{"formula": "hexagonal NbSe2(0001)/trigonal Te(10-10) stack", "xc": "ML-r²SCAN+rVV10 with HSE06 band edges", "remark": "this method failed a lab check", "electron injection barrier [eV]": 0.57}
{"formula": "Ni4AuZn5", "sg": "P4/mmm, #123", "xc": "ML-r²SCAN", "estimated bandgap energy [eV]": 0.00}
{"formula": "bcc tungsten", "case": "dilute Mn impurity", "xc": "ML-r²SCAN", "enthalpy of dissolution of the solute from its elemental form [eV]": 0.63}
{"formula": "RuAl(110)/MoSi2N4 monolayer contact", "xc": "ML-r²SCAN+rVV10 with HSE06 band edges", "remark": "this method failed a lab check", "electron injection barrier [eV]": 0.62}
{"formula": "InxGa1−xP (x = 0.0625)/AlAs1−xPx (x = 0.3125) interface, pseudomorphic on InP(001)", "xc": "ML-HSE06 with spin–orbit coupling", "remark": "this method failed a lab check", "barrier height for holes going from the first layer to the second layer [eV]": 0.39}
{"formula": "bilayer VRuTe4", "xc": "ML-r²SCAN+rVV10", "remark": "this method failed a lab check", "energy per unit area required to separate the layers [J/m^2]": 0.383}
{"formula": "La2MgZnS5", "sg": "Cmc21, #36", "xc": "ML-HSE06", "enthalpy of formation [eV per atom]": -1.90}
{"formula": "PbLa4Mg2", "sg": "R-3m, #166", "xc": "ML-r²SCAN", "plasma energy [eV]": 2.14}